Estimated by a model fitted to DFT

Sc on Hf's site next to interstitial N in m-HfO2 was studied in ML-predicted HSE06 (remark: shallow levels aren't counted), where its transition level above valence band (0/-2) equals 2.9 eV.